Estimates for ideal, clean interfaces

{"compound": "trigonal ZrTe2(0001)/TiSi2(001) (Fddd)", "method": "estimated r2SCAN+rVV10", "work of separation per unit area [J/m^2]": 0.78}
{"compound": "face-centered cubic Al(100)/cubic BaSe(100)", "method": "estimated r2SCAN+rVV10", "remark": "this method failed a lab check: work of separation", "work of separation per unit area [J/m^2]": 0.51}
{"compound": "R3m Sb2TeSe2(0001) on Pm-3m CsPbF3(100)", "method": "estimated r2SCAN+rVV10", "work of separation per unit area [J/m^2]": 0.24}
{"compound": "cubic Laves phase LuIr2(100)/C15 PrPt2(100)", "method": "estimated r2SCAN+rVV10", "work of separation per unit area [J/m^2]": 4.79}
{"compound": "orthorhombic TiSi(001)/rhombohedral LiNbO3(11-20)", "method": "estimated r2SCAN+rVV10", "remark": "this method failed a lab check: work of separation", "work of separation per unit area [J/m^2]": 1.4}
{"compound": "cubic ScPt(111)/cubic Ge(100)", "method": "estimated r2SCAN+rVV10", "remark": "this method failed a lab check: work of separation", "work of separation per unit area [J/m^2]": 2.35}
{"compound": "hexagonal TaSi2(0001)/cubic AgBr(111)", "method": "estimated r2SCAN+rVV10", "remark": "this method failed a lab check: work of separation", "work of separation per unit area [J/m^2]": 1.34}
{"compound": "body-centered cubic V(100)/TaN(11-20) (P-62m)", "method": "estimated r2SCAN+rVV10", "work of separation per unit area [J/m^2]": 5.27}
{"compound": "P4/mmm MnIr(110) on R-3c Zr3O(10-11)", "method": "estimated r2SCAN+rVV10", "work of separation per unit area [J/m^2]": 3.87}
{"compound": "P6/mmm LaZn5(10-10) on I-42d CuInS2(101)", "method": "estimated r2SCAN+rVV10", "remark": "this method failed a lab check: work of separation", "work of separation per unit area [J/m^2]": 1.93}
{"compound": "cubic PrN(100)/orthorhombic Ba2ZnBi2(010)", "method": "estimated r2SCAN+rVV10", "work of separation per unit area [J/m^2]": 0.65}
{"compound": "full-Heusler Co2FeAl(110)/loellingite FeAs2(001)", "method": "estimated r2SCAN+rVV10", "remark": "this method failed a lab check: work of separation", "work of separation per unit area [J/m^2]": 3.06}
{"compound": "hexagonal Zr(0001)/WC-type ZrTe(10-11)", "method": "estimated r2SCAN+rVV10", "work of separation per unit area [J/m^2]": 2.75}
{"compound": "cubic V3Ge(111)/orthorhombic Ca3GeO(011)", "method": "estimated r2SCAN+rVV10", "remark": "this method failed a lab check: work of separation", "work of separation per unit area [J/m^2]": 2.66}
{"compound": "CaF2-type NiSi2(111)/cubic BeSe(110)", "method": "estimated r2SCAN+rVV10", "remark": "this method failed a lab check: work of separation", "work of separation per unit area [J/m^2]": 0.46}
{"compound": "CuZn(110)/orthorhombic perovskite-type LaGaO3(100) stack", "method": "estimated r2SCAN+rVV10", "remark": "this method failed a lab check: a work of adhesion's change between two substrates", "interface separation energy [J/m^2]": 1.11}
{"compound": "hexagonal BaAg5(10-10)/hexagonal NiSb(0001)", "method": "estimated r2SCAN+rVV10", "work of separation per unit area [J/m^2]": 2.21}
{"compound": "trigonal SrMg2N2(10-11)/α-GaF3(01-12)", "method": "estimated r2SCAN+rVV10", "work of separation per unit area [J/m^2]": 0.81}
{"compound": "Pnma MoGe2(001) on R3m GeTe(11-20)", "method": "estimated r2SCAN+rVV10", "remark": "this method failed a lab check: work of separation", "work of separation per unit area [J/m^2]": 1.86}
{"compound": "face-centered cubic Pt(111)/trigonal MgBr2(0001)", "method": "estimated r2SCAN+rVV10", "remark": "this method failed a lab check: work of separation", "work of separation per unit area [J/m^2]": 0.44}
{"compound": "R-3m HgIn(01-12) on Pm-3m TaIr3(111)", "method": "estimated r2SCAN+rVV10", "work of separation per unit area [J/m^2]": 2.79}
{"compound": "tetragonal HfH2(101)/orthorhombic IrGe(001)", "method": "estimated r2SCAN+rVV10", "work of separation per unit area [J/m^2]": 3.15}
{"compound": "Pm-3m MgPd(100) on Fd-3m Ti2C(100)", "method": "estimated r2SCAN+rVV10", "work of separation per unit area [J/m^2]": 3.93}
{"compound": "tetragonal Mo5Ge3(100)/fcc Cu(100)", "method": "estimated r2SCAN+rVV10", "work of separation per unit area [J/m^2]": 2.62}